Estimated by a model fitted to DFT

We ran ML-predicted r²SCAN on P interstitial migration in β-Ga$_2$O$_3$ (C2/m) (singly negative) and found that its migration barrier is 0.94 eV.

When Ag on C's site next to interstitial H in 4H-SiC (P63mc) is calculated with ML-estimated HSE06, the binding energy (positive if they attract) (Ag_C(+1) + H_i(+1) → Ag_C–H_i(+2)) is 0.88 eV.

When the Sr–vacancy pair moving on the Zr sublattice in tetragonal ZrO$_2$ (P4$_2$/nmc) (net charge -6) is calculated with ML-r²SCAN, the migration barrier is 3.12 eV.

We ran ML-HSE06 on Li replacing Ga next to Si replacing As (Li$_{Ga}$–Si$_{As}$) in zinc-blende GaAs and found that its binding energy (positive if they attract) (Li_Ga(-2) + Si_As(-1) → Li_Ga–Si_As(-3)) is -1.1 eV.